Estimated by a model fitted to DFT

{"formula": "ZrO₂", "sg": "P4₂/nmc", "case": "interstitial As diffusion, tetragonal, 5+ charge state", "xc": "ML-estimated r2SCAN meta-GGA", "migration barrier [eV]": 2.62}
{"formula": "CaF₂", "sg": "Fm-3m", "case": "interstitial Co diffusion, fluorite-type, neutral charge state", "xc": "estimated r2SCAN meta-GGA", "migration barrier [eV]": 1.3}
{"formula": "Cu₂O", "sg": "Pn-3m", "case": "interstitial Cr diffusion, cuprite, neutral charge state", "xc": "ML-r2SCAN meta-GGA", "migration barrier [eV]": 0.57}
{"formula": "Si", "case": "interstitial Fe diffusion, 2+ charge state", "xc": "ML-estimated r2SCAN meta-GGA", "migration barrier [eV]": 0.69}